Calculated results with some random noise added

When substitutional C on the O site adjacent to the F_i defect in monoclinic HfO2 is calculated with approximate HSE06 (remark: the host may rearrange around C_O–F_i(-1); C_O–F_i can rearrange into a lower defect; F_i can rearrange into a lower defect), the fixed-charge binding energy for C_O(0) + F_i(-1) → C_O–F_i(-1) is 1.44 eV. We ran approximate HSE06 on Zr at a site normally held by Al in the first coordination shell of La substituting for Al in sapphire (Al2O3) and found that its transition level above valence band (+1/0) is 5.73 eV. We ran approximate HSE06 on the P_Si substitutional defect immediately neighbouring N substituting for O in α-quartz SiO2 (remark: the host may rearrange around N_O–P_Si(-2)) and found that its transition level above valence band (0/-2) is 7.13 eV. We ran approximate HSE06 on Ti on Si's site next to a vacancy of Si in 4H-SiC (remark: Ti_Si–v_Si(+1) can rearrange into a lower defect; Ti_Si–v_Si can rearrange into a lower defect; v_Si can rearrange into a lower defect) and found that its binding energy (attraction positive) for Ti_Si(0) + v_Si(0) + h⁺ → Ti_Si–v_Si(+1) is -0.09 eV.